Estimated by a model fitted to DFT

* Au(111) covered by NbP(001): surrogate r²SCAN+rVV10 ideal work of separation (W_sep) 3.58 J/m²
* NaBr(100) covered by LaCd(100): surrogate r²SCAN+rVV10 (remark: this method failed a lab check: work of separation) ideal work of separation (W_sep) 0.38 J/m²
* NaCl(110) (rock salt structure) with a Sr(001) overlayer: surrogate r²SCAN+rVV10 (remark: this method failed a lab check: a work of adhesion's change between two substrates) separation work 0.44 J/m²
* Fe₃Al₂Si₄(001) covered by Au(100): surrogate r²SCAN+rVV10 ideal work of separation (W_sep) 2.94 J/m²
* CuGaSe₂(101) covered by TlInTe₂(110): surrogate r²SCAN+rVV10 ideal work of separation (W_sep) 0.42 J/m²
* Pm-3m Ti3InN(100) on Fm-3m Pt(111): surrogate r²SCAN+rVV10 ideal work of separation (W_sep) 5.03 J/m²
* MoGe₂(001) covered by Nb₅Se₄(100): surrogate r²SCAN+rVV10 ideal work of separation (W_sep) 1.83 J/m²
* TiAl(001) covered by Bi(0001): surrogate r²SCAN+rVV10 ideal work of separation (W_sep) 2.16 J/m²